Predictions of a model fitted to DFT for materials that may not exist (not calculations)

an ML model of a learned potential predicts that amorphous Si0.65Al0.35OxNy (N/(N+O) = 0.28) has a density of 2.7 g/cm³.